A fitted model's guesses for known or invented materials (not first-principles results).

Crystal; Space group; Method; Cohesive energy [eV/atom]
W6Co6C; Fd-3m; ML-r²SCAN; 6.44
LiPSSe3; Pnma, #62; ML-r²SCAN+rVV10; 3.22
Lu3N7Zn; R3, #146; ML-r²SCAN; 5.17
AlBa2Ca; Cmcm, #63; ML-r²SCAN; 2.50
Ba8Ca3Mo3Se6S11; P212121; ML-r²SCAN+rVV10; 4.90
Hf2Li6O7; C2/c, #15; ML-r²SCAN; 5.62
Au8Ba2GeRh9; R3m, #160; ML-r²SCAN; 4.36
CGe2La4; I4/mmm, #139; ML-r²SCAN; 5.13
Ca3PdPt6B2; R-3m; ML-r²SCAN; 5.60
PW8Y2; F-43m, #216; ML-r²SCAN; 6.88
Cs2LiPt2; Pm-3m, #221; ML-r²SCAN; 2.95
Na2Si(OLi)6; R-3; ML-r²SCAN+rVV10; 4.46